Surrogate-model predictions

According to ML-estimated r2SCAN+rVV10, P63/mmc AuSn(10-11) on Cmcm SrSn(010) has an interface separation energy of 1.49 J m-2.